We used a machine-learned model to estimate what the named method would give for every value below; these are not calculations or measurements. Some random noise has been added.

Our ML-hybrid DFT (HSE06) estimate of the pairing energy (neutral defects, energy released on pairing) for the F-Li pair (F$_\text{O}$–Li$_\text{i}$) in antiferrodistortive SrTiO$_{3}$ is 0.5 eV.
For the binding energy (positive if they attract) (between neutral defects) of a substitutional C impurity complexed with a substitutional vanadium impurity in elemental silicon (Si), ML-hybrid DFT (HSE06) yields 1.4 eV.
According to ML-DFT (r2SCAN), the work of separation after relaxation for the Pt(001)/PtCoO2(11-20) interface with 3.5e14 atoms/cm² of H (remark: not checked against measurements) equals 1.7 J/m2.
Q: What is the ML-hybrid DFT (HSE06) E<sub>b</sub> (neutral defects, positive = bound) for an interstitial zirconium atom next to an interstitial carbon atom in diamond cubic elemental silicon? A: 1.6 eV.
Turning to Be(0001) on KBr(110) with 5.0 atoms/nm² of B where the two meet (remark: not checked against measurements), the ML-DFT (r2SCAN) relaxed work of separation amounts to 0.24 J/m2.
In the ML-r2SCAN+rVV10 description of Mo(110) on Pd2Si(10-11) with O at a dose of 1.2e15 cm^-2 between them (remark: this method has passed no lab check, and failed one on pairs that react), the relaxed work of separation is 1.0 J/m2.
ML-DFT (r2SCAN) interfacial segregation energy (energy at the preferred interface site, taking the semiconductor interior as zero) for an interstitial Li atom sitting between the Ti3Rh5 film and the Si(110) surface (remark: an idealized interface): -0.7 eV.
The short answer is that the ML-hybrid DFT (HSE06) interstitial detachment energy (cost of moving the added interstitial far from the cluster, all species neutral) for one Zn atom in an interstitial position held at a monovacancy with two Ge substituted in its first shell in diamond cubic silicon is 4.83 eV.
For K(110) on B-terminated Ta2B(001) with Cr at a dose of 4.5e14 cm^-2 trapped beneath the film (remark: not checked against measurements), we find the ML-DFT (r2SCAN) relaxed work of adhesion to be 0.9 J/m2.
Our ML-hybrid DFT (HSE06) estimate of the cluster binding energy (isolated neutral vacancy and dopants minus the neutral cluster) for a vacant site bordered by one Sb and one N in substitutional positions in diamond-cubic Ge (Fd-3m) is 3.00 eV.
[ML-hybrid DFT (HSE06)] The association energy (neutral pair from neutral constituents, positive if bound) for bromine at the nitrogen position neighboring hydrogen at the nitrogen position (Br_N–H_N) in wurtzite GaN is 2.2 eV.
Within ML-DFT (r2SCAN), the work of adhesion (energy per area to part the interface into relaxed surfaces, leaving the impurity where the energy is lower) for the interface between Pd(001) and bixbyite-type In2O3(110) containing O impurities at 2.8e14 cm⁻² (remark: not checked against measurements) comes to 0.9 J/m2.
The predicted work of separation (relaxed, with the impurity staying on whichever surface gives the lower energy) for an overlayer of In(101) on CoSi2(110) with 1.0e15 N atoms per square centimetre at the buried interface (remark: this method has passed no lab check, and failed one on pairs that react), using ML-r2SCAN+rVV10, is 1.2 J/m2.
